Surrogate-model predictions

- α-quartz SiO2, F_i interstitial beside P on the O site: ML-predicted HSE06 binding energy for E_F pinned at mid-gap 2.12 eV
- ceria (CeO2), Sc substituting for Ce directly beside Mg on the Ce sublattice: surrogate HSE06 binding energy of the +1 complex 1.1 eV
- monoclinic ZrO2, Ga at a site normally held by Zr as a nearest neighbour of an interstitial Cu atom: ML-estimated HSE06 (remark: shallow levels aren't counted) -2/-3 level, VBM-referenced 5.19 eV
- Ge-I, Ge vacancy beside a Te atom occupying a Ge site: ML-HSE06 (remark: shallow levels aren't counted) +1/0 level, VBM-referenced 0.02 eV
- zinc-blende ZnTe, complex of the B-on-Zn substitution and O on the Te sublattice at nearest-neighbour separation: ML-predicted HSE06 fixed-charge binding energy for B_Zn(-1) + O_Te(0) → B_Zn–O_Te(-1) 0.39 eV
- beta-Ga2O3, C substituting for O as a nearest neighbour of Cu at an interstitial site: ML-HSE06 (remark: shallow levels aren't counted) thermodynamic +3/+2 level above the valence band 1.9 eV
- polar orthorhombic HfO2, Te on the O sublattice and the Zr_Hf substitutional defect on neighbouring sites: estimated HSE06 binding energy of the complex formed via Te_O(+2) + Zr_Hf(0) → Te_O–Zr_Hf(+2) 0.17 eV
- sapphire (Al2O3), one P atom in place of a host Al atom with Zr on the Al sublattice as its nearest neighbour: surrogate HSE06 (remark: shallow levels aren't counted) thermodynamic charge transition level (+3/+1) from the valence band 3.95 eV